Within ML-r²SCAN with HSE06's shift, amorphous Ta66La34 oxide (remark: a learned potential made the glass; this method failed a lab check) is found to have an estimated Tauc gap of 4.92 eV.

Within ML-r²SCAN with HSE06's shift, Sn0.7Si0.18Ga0.12O1.94 glass (remark: a learned potential made the glass; this method failed a lab check) is found to have an estimated Tauc gap of 2.68 eV.